rhombohedral NaAc2NiO6 (R3m, No. 160)
functional: ML-r2SCAN+U shifted to the HSE06 gap
lowest photon energy with direct absorption coefficient α_dir ≥ 1 μm⁻¹: 2.15 eV

monoclinic Rb6ZnSi2 (C2/m, No. 12)
functional: ML-r2SCAN shifted to the HSE06 gap
lowest photon energy with direct absorption coefficient α_dir ≥ 10 μm⁻¹: 1.46 eV

pyrochlore In2Pt2O7
functional: ML-r²SCAN
E: 278 GPa

SrLa2Ga2O7 (Ama2), (110) surface
functional: ML-r²SCAN
average surface stress (fxx + fyy)/2 (positive in tension): 0.59 N/m

orthorhombic NaSrNbVO6 (Fdd2, No. 43)
functional: ML-r²SCAN
elastic constant C13: 102 GPa

rhombohedral PtGaO2 (R-3m, No. 166)
functional: ML-r²SCAN
small-sphere absorption in water over the 400–700 nm range: 21.8 μm²/μm³

K3MgHP2O8 (C2/m)
functional: ML-r2SCAN+SOC
electronic band gap at the r2SCAN+SOC level: 5.95 eV

tetragonal SrSeO3 (I4/mmm, No. 139)
functional: ML-GW (G0W0 from r2SCAN)
estimated lowest direct bandgap including spin-orbit interaction: 6.52 eV